Estimates only: a machine-learned model predicted what each named method would give, and no value below is a calculation or measurement. Some random noise has been added.

The ML-HSE06 data give the pair dissociation energy (energy needed to split the neutral pair into isolated neutral defects) for a defect pair in GaP (F-43m) with one Sb atom in place of a host Ga atom next to vanadium at a site normally held by Ga as 0.95 eV.
Density functional theory with ML-HSE06 puts the binding energy (drop in energy from two distant neutral defects to one neutral pair) for the first-neighbour pair formed by interstitial Pd and P at a site normally held by O in BeO (P63mc) at 7.38 eV.
Checked the ML-HSE06 neutral-pair binding energy for a single Co atom replacing Hf immediately neighbouring F on the O sublattice in Hf0.5Zr0.5O2 in hafnia's polar orthorhombic form, with Hf and Zr in alternate (001) planes and got 5.0 eV.
With exchange and correlation described by ML-HSE06, the binding energy (cost of moving the two defects far apart, all species neutral) for the Br_O substitutional defect and Al occupying one Hf site on neighbouring sites in monoclinic HfO2 is 6.09 eV.
Estimated pair dissociation energy (energy needed to split the neutral pair into isolated neutral defects) for a vacancy on the P sublattice paired with Ba at a site normally held by In at nearest-neighbour distance in InP (ML-HSE06): 2.87 eV.
The ML-HSE06 prediction for the defect-defect binding energy of the nearest-neighbour configuration of one Zr atom in place of a host Cu atom and interstitial S in Cu2O (remark: all defects neutral) is 3.45 eV.
Note on a vacancy left by a missing Se atom in monolayer MoSe2 after capturing one Pd atom adsorbed on the sheet: binding energy (energy released when two neutral defects form a neutral pair) with ML-HSE06 is 2.90 eV.
Next is a complex of the Nb-on-B substitution and the Cu interstitial at nearest-neighbour separation in zinc-blende BAs, where ML-HSE06 puts the association energy (energy released on pairing, with all species neutral) at 2.79 eV.
Note that the ML-HSE06 neutral-pair binding energy (positive when the pair is more stable than its separate neutral parts) for an interstitial vanadium atom and the N-on-Te substitution in adjacent positions in the ZnTe (F-43m) lattice is 3.22 eV.
With exchange and correlation described by ML-HSE06, the association energy (energy released on pairing, with all species neutral) for monolayer WS2 with Te occupying one S site sitting right next to Ni at a site normally held by W is 0.80 eV.
ML-HSE06 puts the defect-pair binding energy (all species neutral, positive for attraction) for substitutional Br on the O site paired with the Ba_Sc substitutional defect at nearest-neighbour distance in bixbyite Sc2O3 at about 4.5 eV.
In the case of an extra Mo atom between lattice sites immediately neighbouring a single Cl interstitial in bulk 2H-WSe2, the pair binding energy (neutral charge states, negative if unbound) from ML-HSE06 is 2.14 eV.
The ML-HSE06 functional places the defect-defect binding energy for a single H adatom and Sb occupying one S site side by side in monolayer WS2 (remark: all defects neutral) at about 1.4 eV.
The pair binding strength (energy by which the neutral pair lies below its separate neutral constituents) for Sr occupying one Al site as a nearest neighbour of the Au_Al substitutional defect in rhombohedral LaAlO3, according to ML-HSE06, is 0.9 eV.
